Machine-learning estimates for possibly hypothetical materials:

Compound & Space group & System & Functional & Remark & Result \\
\hline
MgO$_{2}$H$_{2}$(331) slab & Fd-3m & - & ML-DFT-r2SCAN & - & surface formation energy 0.56 J m-2 \\
glassy W–La–Ti–O (17.7 at.% W, 6.3 at.% La, 4.6 at.% Ti and 71.5 at.% O) & - & - & ML-r2SCAN+rVV10 & a learned potential made the glass & ΔE$_{form}$ -2.70 eV atom⁻¹ \\
NaCaTa2O4F & P-6c2 & - & ML-DFT-r2SCAN & - & ion-clamped dielectric constant 5.95 \\
Cd$_{3}$MgSe$_{4}$ & P-43m & - & ML-r2SCAN and r2SCAN+rVV10 & - & ε$_{s}$ 8.9 \\
PtCrF$_{6}$ & R-3 & - & ML-r2SCAN+U & without LO-TO splitting & top zone-centre optical mode 595 cm⁻¹ \\
Zn$_{4}$MnSc & F-43m & - & ML-DFT-r2SCAN & - & plasma energy ħω_p 3.28 eV \\
SrOCNBr & C2 & - & ML-DFT-r2SCAN & - & heat of formation -1.65 eV atom⁻¹ \\
Zr & P6$_{3}$/mmc & dilute Ag impurity & ML-DFT-r2SCAN & - & solution energy referenced to the solute's elemental chemical potential 0.29 eV \\
ZrSbO$_{4}$ & P2$_{1}$/c & - & ML-r2SCAN+U & without LO-TO splitting & top zone-centre optical mode 785 cm⁻¹ \\
hexagonal Hf(0001)/monoclinic SrSiO$_{3}$(100), coincidence cell 2 & - & - & ML-r2SCAN+rVV10 & this method failed a lab check & work of separation (WoS) 1.07 J m-2 \\
MnSe$_{2}$O$_{8}$ & P-3 & - & ML-r2SCAN+U+rVV10 & - & bulk elastic modulus 29.7 GPa \\
Bi$_{6}$Cr$_{3}$Rb$_{2}$ & C2/m & - & ML-DFT-HSE06 & - & predicted band gap 0.00 eV \\
amorphous Sn40Al35As25 oxide & - & - & ML-r2SCAN+rVV10 & a learned potential made the glass & ΔE$_{form}$ -2.15 eV atom⁻¹ \\
P63/mmc Hf(10-11) on C2/m BaBiO3(010) & - & - & ML-r2SCAN+rVV10 with HSE06 band edges & this method failed a lab check & E$_{c}$ − E$_{F}$ at the interface -0.50 eV \\
Li$_{5}$ICl$_{4}$(10-17) slab & R-3m & - & ML-DFT-r2SCAN & - & ionization energy 5.68 eV \\
TlYCdTe3 & Cmcm & - & ML-DFT-r2SCAN & - & valence-band hole effective mass 0.48 m₀ \\